A fitted model's guesses for known or invented materials (not first-principles results):

compound, space group, case, functional, remark, result
monoclinic CaNiGe2, "P21/m, #11", -, ML-DFT (r2SCAN), -, ħω_p 4.51 eV
Tl(10-11) deposited on Na4OI2(001), -, -, ML-r²SCAN+rVV10, this method failed a lab check, ideal work of separation (W_sep) 0.31 J/m^2
melt-quenched amorphous Ti0.77La0.17Ta0.06Ox, -, -, ML-r²SCAN with HSE06's shift, a learned potential made the glass; this method failed a lab check, estimated Tauc-plot optical bandgap 4.15 eV
monoclinic Y3In2Ga2, "C2/m, #12", -, ML-DFT (r2SCAN), -, ħω_p 3.14 eV
melt-quenched amorphous Ta0.49Bi0.39Ti0.12Ox, -, -, ML-r²SCAN with HSE06's shift, a learned potential made the glass; this method failed a lab check, estimated Tauc-plot optical bandgap 4.02 eV
tetragonal Fe3Pt, "P4/mmm, #123", (103) surface plane, ML-DFT (r2SCAN), -, workfunction 4.58 eV
melt-quenched amorphous germanium silicon oxide (Si/(Ge+Si) = 0.15), -, -, ML-DFT (r2SCAN), a learned potential made the glass, ε(0) 5.28
triclinic Fr5AgPoH10C7O6, "P-1, #2", -, ML-r²SCAN+rVV10, -, average electron effective mass 1.13 mₑ